The following values are all machine-learning estimates of the named functional's results, rather than calculations or measurements. Some random noise has been added.

Result for the complex formed by Fe replacing Mg and N replacing O in B1 MgO, estimated hybrid DFT (HSE06) level, Eb (neutral pair from neutral constituents, positive if bound): 4.1 eV.
The estimated hybrid DFT (HSE06) functional places the E_bind (neutral pair from neutral constituents, positive means attraction) for selenium substituting for arsenic neighboring barium substituting for indium (SeAs–BaIn) in CuAu-I ordered InGaAs2 (P-4m2, #115, an ordered alloy) at 1.40 eV.
For a system consisting of an interstitial zinc atom sitting between the TiCu2Al film and the Si(110) surface (remark: an idealized interface), the estimated DFT (r2SCAN) segregation energy (minimum dopant energy over interface sites minus its energy within the semiconductor) is about -2.4 eV.
The estimated hybrid DFT (HSE06) value of the binding energy E_b (positive = bound) for neutral defects for C on Ga's site next to Cd on Ga's site in wurtzite GaN (P63mc) is 3.8 eV.
What does estimated DFT (r2SCAN) give for the relaxed film-substrate work of separation of Ti(0001) deposited over 0.60 ML of boron on NbO(110) (niobium monoxide type) (remark: not checked against measurements)? about 4.1 J/m2.
Note that the estimated DFT (r2SCAN) interfacial work of separation (both surfaces relaxed, impurity retained by the one that binds it more strongly) for the In(101)/Ni2Si(210) (Co2Si type) interface with 0.92 ML of oxygen (remark: not checked against measurements) is 1.3 J/m2.
Estimated binding energy for neutral defects (positive = bound) for the O–Ag complex (Oᵢ–Ag_Si) in zinc-blende SiGe (long-range-ordered alloy) (estimated hybrid DFT (HSE06)): 0.29 eV.
This section concerns the complex formed by a Zr dopant on a W site and a Cu dopant on a W site in 2H-tungsten diselenide, whose binding energy (energy cost of separating the pair) for neutral pair from neutral constituents in estimated hybrid DFT (HSE06) is 0.41 eV.
The interfacial work of separation (both surfaces relaxed, impurity retained by the one that binds it more strongly) for Sn(100) bonded to VC(110) (rock salt type) with silicon at a coverage of 0.38 ML in between (remark: this method has passed no lab check, and failed one on pairs that react), according to estimated r2SCAN+rVV10, is 1.4 J/m2.
The value we adopt for the estimated DFT (r2SCAN) best-site segregation energy of the sulfur-on-Si substitution at an interface site in the a-Tm0.7Al0.3O0.91N0.39/SiGe3(001) stack (remark: an idealized interface; a learned potential made the glass) is about -3.2 eV.
For the Ru_i defect at the plane of contact between La5Si3 and Si(100) (remark: an idealized interface), the estimated DFT (r2SCAN) segregation energy per dopant atom is -1.8 eV.
If you need the association energy (positive means attraction) for neutral pair from neutral constituents for a niobium–zirconium defect pair (Nb_Si–Zr_Si) in Si, estimated hybrid DFT (HSE06) gives 2.5 eV.
The estimated r2SCAN+rVV10 result for the impurity-modified work of separation of Ba(110) deposited over fluorine impurities at 9.6e14 cm⁻² on Zr-terminated ZrB2(0001) (aluminium diboride type) (remark: this method has passed no lab check, and failed one on pairs that react) is about 1.1 J/m2.
For the relaxed adhesion energy (work per area to split the interface, minimized over which surface keeps the impurity) for the Sb(0001)/Ta-terminated Ta2N(10-11) (ε-Fe2N type) stack with fluorine impurities at 8.5e14 cm⁻² between the layers (remark: this method has passed no lab check, and failed one on pairs that react), the estimated r2SCAN+rVV10 value is 0.5 J/m2.
Result for Ru(0001) on SrO(001) (rock salt type) with chromium at a coverage of 0.60 ML between them (remark: this method failed a lab check: a work of adhesion's change between two substrates), estimated r2SCAN+rVV10 level, work of separation (relaxed, with the impurity staying on whichever surface gives the lower energy): 2.1 J/m2.
The table lists the estimated DFT (r2SCAN) work of separation after relaxation for the Sb(0001)/TiSi2(111) (C54 structure) stack with sulfur at 9.8 atoms per nm² between the layers (remark: not checked against measurements) as 0.2 J/m2.
Within the estimated DFT (r2SCAN) approximation, the relaxed work of separation (cost per unit area of detaching the film, with the impurity on the more favourable face) for an interface holding an amount of manganese equivalent to 3/4 ML between Cr(110) and TiSi-terminated Ti5Si3(10-11) (Mn5Si3 type) (remark: not checked against measurements) takes the value 4.59 J/m2.
